At the ML-r2SCAN meta-GGA level, Zr3Y on amorphous SiO2 (remark: a learned potential made the glass; this method failed a lab check) shows an effective workfunction Φ_eff of 3.35 eV.

At the ML-r2SCAN meta-GGA level, FeTi on amorphous SiO2 (remark: a learned potential made the glass; this method failed a lab check) shows an effective workfunction Φ_eff of 3.67 eV.

At the ML-r2SCAN meta-GGA level, a Ni3Be/amorphous HfO2 gate stack, with 2 interfacial O atoms per nm² (remark: a learned potential made the glass; this method failed a lab check) shows an effective workfunction Φ_eff of 4.52 eV.

At the ML-r2SCAN meta-GGA level, a crystalline OsPt/amorphous Al2O3 gate stack (remark: a learned potential made the glass; this method failed a lab check) shows an effective workfunction Φ_eff of 5.35 eV.

According to ML-r2SCAN meta-GGA, Zr3Rh on amorphous Al2O3 (remark: a learned potential made the glass; this method failed a lab check) has an effective workfunction Φ_eff of 3.68 eV.

At the ML-r2SCAN meta-GGA level, a FeSb/amorphous HfO2 gate stack (remark: a learned potential made the glass; this method failed a lab check) shows an effective workfunction Φ_eff of 4.65 eV.

At the ML-r2SCAN meta-GGA level, CrHf on amorphous Al2O3 with 4.5 O/nm² between them (remark: a learned potential made the glass; this method failed a lab check) shows an effective workfunction Φ_eff of 3.63 eV.

At the ML-r2SCAN meta-GGA level, a largely disordered Zr3Ru/amorphous Al2O3 gate stack, with 7 interfacial O atoms per nm² (remark: a learned potential made the glass; this method failed a lab check) shows an effective workfunction Φ_eff of 3.43 eV.

At the ML-r2SCAN meta-GGA level, AgAl on amorphous Al2O3 with 2 O/nm² between them (remark: a learned potential made the glass; this method failed a lab check) shows an effective workfunction Φ_eff of 3.91 eV.

According to ML-r2SCAN meta-GGA, a crystalline CdMoN2/amorphous Al2O3 gate stack, with 4.5 interfacial O atoms per nm² (remark: a learned potential made the glass; this method failed a lab check) has an effective workfunction Φ_eff of 5.22 eV.

At the ML-r2SCAN meta-GGA level, a Lu3Zn/amorphous SiO2 gate stack (remark: a learned potential made the glass; this method failed a lab check) shows an effective workfunction Φ_eff of 3.36 eV.

At the ML-r2SCAN meta-GGA level, IrPd on amorphous HfO2 (remark: a learned potential made the glass; this method failed a lab check) shows an effective workfunction Φ_eff of 4.76 eV.

According to ML-r2SCAN meta-GGA, a Mo3Si/amorphous Al2O3 gate stack (remark: a learned potential made the glass; this method failed a lab check) has an effective workfunction Φ_eff of 4.03 eV.

According to ML-r2SCAN meta-GGA, a crystalline CuMo/amorphous ZrO2 gate stack, with 7 interfacial O atoms per nm² (remark: a learned potential made the glass; this method failed a lab check) has an effective workfunction Φ_eff of 4.70 eV.

According to ML-r2SCAN meta-GGA, crystalline IrMo on amorphous Al2O3 with 4.5 O/nm² between them (remark: a learned potential made the glass; this method failed a lab check) has an effective workfunction Φ_eff of 5.21 eV.

At the ML-r2SCAN meta-GGA level, a Hf3Y/amorphous ZrO2 gate stack (remark: a learned potential made the glass; this method failed a lab check) shows an effective workfunction Φ_eff of 3.62 eV.

According to ML-r2SCAN meta-GGA, a crystalline NbWC2/amorphous HfO2 gate stack, with 4.5 interfacial O atoms per nm² (remark: a learned potential made the glass; this method failed a lab check) has an effective workfunction Φ_eff of 4.16 eV.

According to ML-r2SCAN meta-GGA, a BaPt/amorphous ZrO2 gate stack (remark: a learned potential made the glass; this method failed a lab check) has an effective workfunction Φ_eff of 3.57 eV.

According to ML-r2SCAN meta-GGA, a crystalline WVN2/amorphous HfO2 gate stack, with 4.5 interfacial O atoms per nm² (remark: a learned potential made the glass; this method failed a lab check) has an effective workfunction Φ_eff of 5.02 eV.

At the ML-r2SCAN meta-GGA level, a largely disordered Pt3Ca/amorphous HfO2 gate stack (remark: a learned potential made the glass; this method failed a lab check) shows an effective workfunction Φ_eff of 4.34 eV.

According to ML-r2SCAN meta-GGA, a Bi3Zr/amorphous ZrO2 gate stack (remark: a learned potential made the glass; this method failed a lab check) has an effective workfunction Φ_eff of 3.93 eV.

At the ML-r2SCAN meta-GGA level, a crystalline V3HfC4/amorphous ZrO2 gate stack, with 2 interfacial O atoms per nm² (remark: a learned potential made the glass; this method failed a lab check) shows an effective workfunction Φ_eff of 3.79 eV.

At the ML-r2SCAN meta-GGA level, a BaBi/amorphous HfO2 gate stack (remark: a learned potential made the glass; this method failed a lab check) shows an effective workfunction Φ_eff of 3.40 eV.

At the ML-r2SCAN meta-GGA level, crystalline OsNi on amorphous Al2O3 with 2 O/nm² between them (remark: a learned potential made the glass; this method failed a lab check) shows an effective workfunction Φ_eff of 5.13 eV.